Rough figures, taken from calculations and perturbed at random.

Here the binding energy (positive if they attract) (Ge_Si(-2) + Ge_Si(0) → Ge_Si–Ge_Si(-2)) for the (Ge$_{\mathrm{Si}}$–Ge$_{\mathrm{Si}}$) defect complex in beta-Si$_{3}$N$_{4}$ (P6$_{3}$/m, no. 176) is given by approximate DFT (r2SCAN) as about 0.11 eV.
Checked the approximate PBE0 binding energy (positive if they attract) (Ge_Zr(0) + Mg_Zr(-2) → Ge_Zr–Mg_Zr(-2)) for Ge on Zr's site next to Mg on Zr's site in monoclinic ZrO2 (P21/c) and got -0.04 eV.
We report the approximate hybrid DFT (HSE06) binding energy (positive if they attract) (v_S(-1) + H_i(+1) → v_S–H_i(0)) for a vacancy of S next to interstitial H in 2H-MoS2 (P63/mmc) as 1.85 eV.
Estimated binding energy (positive if they attract) (Si_C(0) + N_i(-1) → Si_C–N_i(-1)) for Si on C's site next to interstitial N in 4H-SiC (P63mc) (remark: Si_C–N_i can rearrange into a lower defect; N_i can rearrange into a lower defect) (approximate hybrid DFT (HSE06)): 0.1 eV.
[approximate PBE0] The binding energy (positive if they attract) (Li_Zn(-1) + v_Zn(-1) → Li_Zn–v_Zn(-2)) for Li on Zn's site next to a vacancy of Zn in InGaZnO4 (P2/m, an ordered alloy) is 0.60 eV.
Approximate hybrid DFT (HSE06) predicts the binding energy (positive if they attract) (Hf_Ge(+1) + v_Ge(0) → Hf_Ge–v_Ge(+1)) for the (V$_{\mathrm{Ge}}$–Hf$_{\mathrm{Ge}}$) defect complex in α-quartz GeO$_{2}$ (P3$_{1}$21, no. 152) (remark: the host may rearrange around Hf_Ge–v_Ge(+1); v_Ge can rearrange into a lower defect) to be 2.3 eV.
We report the approximate DFT (r2SCAN) binding energy (positive if they attract) (N_O(+4) + v_O(+2) → N_O–v_O(+6)) for N on O's site next to a vacancy of O in cubic Y2O3 (Ia-3) (remark: N_O–v_O(+6) has rearranged away from the named sites; N_O–v_O(+6) may not be converged) as about -2.11 eV.
According to approximate hybrid DFT (HSE06), the binding energy (positive if they attract) (Fermi level at the conduction band's bottom) for the (F$_{\mathrm{O}}$–C$_{\mathrm{O}}$) defect complex in monoclinic HfO$_{2}$ (P2$_{1}$/c, no. 14) equals 1.03 eV.
Approximate DFT (r2SCAN) binding energy (positive if they attract) (Zn_Ga(-1) + F_i(+1) → Zn_Ga–F_i(0)) for the (F$_{\mathrm{i}}$–Zn$_{\mathrm{Ga}}$) defect complex in wurtzite GaN (P6$_{3}$mc, no. 186) (remark: Zn_Ga–F_i can rearrange into a lower defect; F_i can rearrange into a lower defect): 1.44 eV.
Using approximate DFT (r2SCAN), we find that the binding energy (positive if they attract) (In_Zn(+1) + H_i(+1) → In_Zn–H_i(+2)) for In on Zn's site next to interstitial H in wurtzite ZnO (P63mc) is about -0.36 eV.
We consider a vacancy of Ga next to interstitial H in wurtzite GaN (P63mc), for which the approximate DFT (r2SCAN) binding energy (positive if they attract) (v_Ga(-2) + H_i(+1) → v_Ga–H_i(-1)) is about 3.60 eV.
The binding energy (positive if they attract) (Ba_Hf(-2) + Lu_Hf(-1) → Ba_Hf–Lu_Hf(-3)) for the (Lu$_{\mathrm{Hf}}$–Ba$_{\mathrm{Hf}}$) defect complex in monoclinic HfO$_{2}$ (P2$_{1}$/c, no. 14), according to approximate PBE0, is about 0.03 eV.
